formula, space group, case, functional, remark, result
hexagonal Sr2Ca3GaSn2Pd2, P-6m2, -, ML-r²SCAN, -, formation energy per atom -0.69 eV/atom
P6/mmm YGa2(10-11)/P-43m Cu3VSe4(100) stack, -, -, ML-r²SCAN+rVV10, this method failed a lab check, W_sep 1.16 J m⁻²
orthorhombic PaNi3PtO8, Amm2, -, ML-HSE06, -, estimated band gap 0.11 eV
rhombohedral SnCdO2, R-3m, point defect F_O, ML-HSE06, further charges may be stable, (+/0) defect level above the top of the valence band 0.53 eV
Cu(100)–1L-BiOCl interface, -, -, ML-r²SCAN+rVV10, -, work of separation without relaxation 0.47 J m⁻²
orthorhombic Ba3Se2S, Immm, -, ML-HSE06, -, estimated band gap 2.88 eV
P-4m2 CdZnTe2(100) [zincblende (110)]/Cmcm MgTi2O5(001) stack, -, -, ML-r²SCAN+rVV10, this method failed a lab check, W_sep 0.36 J m⁻²
BaCa5ZnPo3P, P21, -, ML-r²SCAN+rVV10, -, estimated band gap 0.00 eV